Surrogate-model predictions

{"compound": "ZrO2", "space_group": "P21/c", "system": "Zn substituting Zr and migrating via a Zr vacancy in the -6 charge state, monoclinic", "method": "estimated r2SCAN", "hopping barrier for long-range diffusion [eV]": 2.19}
{"compound": "rock-salt MgO", "system": "1NN complex of one Zr atom in place of a host Mg atom with a single N interstitial", "method": "ML-estimated HSE06", "binding energy for all-neutral constituents [eV]": 3.75}